Machine-learning estimates, not calculations

We ran ML-predicted HSE06 on interstitial Cu next to interstitial H in monoclinic HfO2 (remark: shallow levels aren't counted) and found that its ε(+2/0) referenced to the valence band edge is 3.64 eV.

We ran ML-r2SCAN on the -2 state of Sr_Zn–V_Zn pair in ZnS (F-43m) (zinc-blende) and found that its diffusion barrier is 1.77 eV.

We ran surrogate r2SCAN on Mn(i) carrying total charge +1 in cuprite Cu2O and found that its activation energy for migration is 0.61 eV.

When a nearest-neighbor pair of Ga replacing a N atom and Ca on the Ga site in α-GaN is calculated with estimated HSE06, the equilibrium binding energy at the conduction band's bottom is -0.73 eV.

When a P_Zn substitution next to a Sn atom occupying a Zn site in zinc-blende ZnSe is calculated with ML-estimated HSE06, the binding energy (positive if they attract) (P_Zn(+1) + Sn_Zn(+2) → P_Zn–Sn_Zn(+3)) is -0.42 eV.

When the nearest-neighbour configuration of a single Sb atom replacing Ge and C occupying one Ge site in diamond-cubic Ge (Fd-3m) is calculated with surrogate HSE06, the energy lowering upon pairing, C_Ge(0) + Sb_Ge(+1) → C_Ge–Sb_Ge(+1) is -0.05 eV.

We ran estimated HSE06 on a C interstitial beside C at a S site in bulk 2H-WS2 and found that its complex binding energy with E_F at mid-gap is 4.13 eV.

When Fe at a site normally held by Zn as a nearest neighbour of Zn occupying one In site in InGaZnO4 (P2/m) (an ordered alloy) is calculated with estimated HSE06 (remark: shallow levels aren't counted), the energy of the +1/0 transition above the valence band top is 0.48 eV.

We ran surrogate HSE06 on the Ba_Ti-F_O pair in tetragonal SrTiO3 and found that its binding energy (positive if they attract) (Ba_Ti(-2) + F_O(+1) → Ba_Ti–F_O(-1)) is 0.31 eV.

We ran ML-estimated HSE06 on an iodine atom occupying a nitrogen site beside arsenic in place of one boron atom in BN (F-43m) and found that its charge-conserving binding energy for As_B(0) + I_N(0) → As_B–I_N(0) is 2.79 eV.

When the Sb_Al-H_i complex in w-AlN is calculated with estimated HSE06 (remark: shallow levels aren't counted), the transition level for +1/0 relative to the VBM is 4.28 eV.

When Cu at a site normally held by Mg directly beside Ga occupying one Mg site in rock-salt MgO is calculated with surrogate HSE06, the E_B (neutral) is 2.81 eV.

When mobile interstitial S with charge 0 in rhombohedral LiTaO3 is calculated with surrogate r2SCAN, the migration enthalpy is 0.76 eV.

We ran ML-estimated HSE06 on Mn atom at an interstitial site, q = +2 in HfSiO4 (zircon-type) and found that its migration energy is 0.46 eV.

When Mg on Zr's site next to Na on Zr's site in monoclinic ZrO2 is calculated with ML-predicted HSE06, the binding energy (positive if they attract) (Fermi level at mid-gap) is -0.91 eV.

We ran ML-predicted HSE06 on Li at an interstitial site directly beside Ti on the Hf sublattice in HfZrO4 (Pc) (an ordered alloy) and found that its binding energy (positive if they attract) (Ti_Hf(-1) + Li_i(+1) → Ti_Hf–Li_i(0)) is 0.61 eV.

We ran ML-estimated HSE06 on F at an interstitial site as a nearest neighbour of one Na atom in an interstitial position in quartz (SiO2) (P3221) (remark: shallow levels aren't counted) and found that its distance of the 0/-2 level below the conduction band is 0.26 eV.

When Ti atom at an interstitial site [+2] in wurtzite ZnO is calculated with ML-estimated r2SCAN, the energy barrier for diffusion (excluding formation) is 1.1 eV.

We ran ML-estimated r2SCAN on substitutional I on the O sublattice diffusing with a O vacancy [+3] in Al2O3 (θ-phase) and found that its diffusion barrier is 2.74 eV.

When a nearest-neighbor pair of an O atom at an interstitial site and Zn substituting for Ga in zinc-blende GaAs (F-43m) is calculated with ML-estimated HSE06, the binding energy for all-neutral constituents is 0.03 eV.

When interstitial Li in the first coordination shell of substitutional Sn on the Ga site in beta-Ga2O3 (C2/m) is calculated with ML-HSE06, the binding energy (positive if they attract) (Sn_Ga(+1) + Li_i(+1) → Sn_Ga–Li_i(+2)) is -0.39 eV.

We ran ML-r2SCAN on Zr atom at an interstitial site in charge state +2 in Si (Fd-3m) (diamond-cubic) and found that its migration barrier is 1.87 eV.

When migration of interstitial cobalt in TiO2 (P42/mnm) (rutile, charge +2) is calculated with ML-r2SCAN, the migration enthalpy is 1.16 eV.

When the W_B-Ni_i pair in cubic BAs (F-43m) is calculated with ML-predicted HSE06, the binding energy for W_B(+2) + Ni_i(0) → W_B–Ni_i(+2) is 0.12 eV.